These calculated values have been blurred a little, so none is exact

Within approximate HSE06, Te on Sb's site next to a vacancy of Ga in zinc-blende GaSb in F-43m is found to have a (−2/−1) thermodynamic transition level above the valence band edge of 0.05 eV.
The N–Si complex (N_O–Si_Zr) in monoclinic ZrO2 was studied in approximate HSE06, where its (+2/+3) thermodynamic transition level above the valence band edge equals 2.53 eV.
The C–Y complex (C_O–Y_Hf) in o-HfO2 in Pca2_1, no. 29 was studied in approximate HSE06 (remark: the host may rearrange around C_O–Y_Hf(+3)), where its (+1/+3) thermodynamic transition level above the valence band edge equals 2.79 eV.
The Mg–Zr complex (Mg_Sc–Zr_Sc) in cubic Sc2O3 was studied in approximate HSE06, where its (0/+1) thermodynamic transition level above the valence band edge equals 0.24 eV.
Within approximate HSE06, the Sc–Sc complex (Sc_Ti–Sc_Ti) in tetragonal TiSrO3 (remark: sensitive to the host's soft mode; the perfect host can distort, which the reference lacks) is found to have a (−2/0) thermodynamic transition level above the valence band edge of 0.75 eV.
The Si–vacancy complex (Si_Al–V_Al) in wurtzite AlN was studied in approximate HSE06, where its acceptor ionization energy (−1/0) equals 2.29 eV.
The Si–O complex (Si_Y–O_i) in cubic Y2O3 in Ia-3, no. 206 was studied in approximate HSE06 (remark: the host may rearrange around Si_Y–O_i(+3)), where its (+1/+3) thermodynamic transition level above the valence band edge equals 1.03 eV.
The Mg–vacancy complex (Mg_Hf–V_O) in ordered Hf0.5Zr0.5O2 in Pc, no. 7 (an ordered alloy) was studied in approximate HSE06, where its (−2/−1) thermodynamic transition level above the valence band edge equals 4.84 eV.
Within approximate HSE06, the As–C complex (As_Si–C_O) in alpha-quartz SiO2 (remark: As_Si–C_O can rearrange into a lower defect) is found to have an acceptor ionization energy (−1/0) of 5.42 eV.
Within approximate HSE06, N on O's site next to N on O's site in α-quartz GeO2 in P3121 (remark: the host may rearrange around N_O–N_O(+2)) is found to have a (+1/+2) thermodynamic transition level above the valence band edge of 1.73 eV.
The Mg–Si complex (Mg_Si–Si_C) in 4H-SiC in P6_3mc, no. 186 was studied in approximate HSE06 (remark: Mg_Si–Si_C(+4) may not be converged), where its (+3/+4) thermodynamic transition level above the valence band edge equals 0.27 eV.
The Nb–vacancy complex (Nb_Ti–V_Ti) in rutile TiO2 was studied in approximate HSE06 (remark: sensitive to the host's soft mode; the host may rearrange around Nb_Ti–v_Ti(+1)), where its (−3/+1) thermodynamic transition level above the valence band edge equals 0.89 eV.
Within approximate HSE06, Sn on In's site next to a vacancy of Ga in InGaZnO4 in P2/m (an ordered alloy) (remark: the host may rearrange around Sn_In–v_Ga(+1)) is found to have a (−1/+1) thermodynamic transition level above the valence band edge of 1.01 eV.
Within approximate HSE06, the P–vacancy complex (P_Se–V_W) in 2H-WSe2 (remark: P_Se–v_W(0) can rearrange into a lower defect; P_Se–v_W can rearrange into a lower defect) is found to have an acceptor ionization energy (−1/0) of -0.06 eV.
The Al–vacancy complex (Al_Ga–V_Ga) in β-Ga2O3 was studied in approximate HSE06 (remark: the host may rearrange around Al_Ga–v_Ga(-2); Al_Ga–v_Ga can rearrange into a lower defect), where its (−3/−2) thermodynamic transition level above the valence band edge equals 2.07 eV.
Within approximate HSE06, the C–O complex (C_N–O_i) in beta-Si3N4 in P6_3/m, no. 176 (remark: the host may rearrange around C_N–O_i(-3)) is found to have a (−3/−1) thermodynamic transition level above the valence band edge of 3.86 eV.